Neural-network predictions for materials that may not exist (not calculations):

| compound | space group | case | method | remark | result |
|---|---|---|---|---|---|
| Al4Bi4Se9Te3 | Cmc21 | - | ML-r2SCAN and r2SCAN+rVV10 | - | static dielectric constant 29.0 |
| BaMoSi | P-3m1 | - | ML-r2SCAN | - | plasma frequency 2.43 eV |
| ZnxCd1−xSe (x = 0.625)/AlAs1−xPx (x = 0.6875) heterojunction on a (001) Al0.875Ga0.125As substrate | - | - | ML-HSE06 + spin-orbit coupling | this method failed a lab check | hole barrier from the first layer into the second -0.12 eV |
| Ba3O2Te | P-62m | - | ML-r2SCAN+rVV10 | - | hole mass 0.94 m_e |
| BiO19Ta7 | Cmm2 | - | ML-r2SCAN+rVV10 | - | bulk modulus 193 GPa |
| ZnCaAl2O5 | P21/c | Ca on Zn's site | ML-HSE06 | further charges may be stable | transition level above valence band (+1/0) 0.65 eV |
| amorphous Si60Hf30Mg10 oxide | - | - | ML-r2SCAN+rVV10 | a learned potential made the glass | density 4.37 g/cm³ |
| glassy Al2O3-TiO2-La2O3 (molar ratio 71.9:24.6:3.5) | - | - | ML-r2SCAN+rVV10 | a learned potential made the glass | density 3.49 g/cm³ |
| CaAg8Bi3 | P3m1 | (01-13) surface | ML-r2SCAN+rVV10 | - | surface energy 0.90 J/m2 |
| glassy Si0.98Sc0.02O1.14N0.56 | - | - | ML-r2SCAN | a learned potential made the glass | formation energy -2.20 eV/atom |
| GeIrSe | P21 | O on Se's site, in the growth that favours it most | ML-r2SCAN with HSE06 band edges | further charges may be stable | formation energy with Fermi level in mid gap 1.72 eV |
| dipotassium dimolybdate | P-1 | - | ML-HSE06 | - | electronic permittivity 3.00 |
| glassy La2O3-PbO (molar ratio 42.9:57.1) | - | - | ML-r2SCAN+rVV10 | a learned potential made the glass | Young's modulus 48.8 GPa |
| Ga3N5Sr3 | P-1 | (01-1) surface plane | ML-r2SCAN | - | ionization energy 2.90 eV |
| HfSi3/HfO2, interfacial oxygen 4.5 nm⁻² | - | - | ML-r2SCAN | a learned potential made the glass | unrelaxed work of separation 3.15 J/m² |
| glassy Se40Te33Pb27 | - | - | an ML model of a learned potential | - | density 5.47 g/cm³ |
| Ca2CSnGe2O10 | P-1 | - | ML-r2SCAN | - | bulk modulus 112 GPa |
| 1L BiOBr/HfN(100) interface | - | - | ML-r2SCAN+rVV10 with HSE06 band edges | this method failed a lab check | electron barrier -0.89 eV |
| glassy GeO2-ZrO2 (molar ratio 50:50) | - | - | ML-r2SCAN+rVV10 | a learned potential made the glass | Young's modulus 95 GPa |
| BiSrY | I4mm | - | ML-r2SCAN | - | formation energy -0.75 eV/atom |
| AgGdSrTe3 | Cmcm | V_{Sr}, at the chemical potential limit most favorable to the defect | ML-r2SCAN+rVV10 with HSE06 band edges | further charges may be stable | formation energy with Fermi level in mid gap 0.31 eV |
| Sr4SnTe5 | C2/m | - | ML-HSE06 | - | estimated band gap 2.39 eV |
| Li7Mg7Sn8 | P4mm | - | ML-r2SCAN | without LO-TO splitting | highest zone-center phonon frequency 332 cm-1 |
| ScPt3/Si(111) Schottky contact, with segregated Bi | - | - | ML-r2SCAN | - | interface energy 0.25 J/m² |